Estimates, from a fitted model

Li3GaSb2 — ML-estimated Debye temperature: 250 K
Regarding Sr5V4Zn2SiO19, its ML-estimated band gap E_g is 3.4 eV.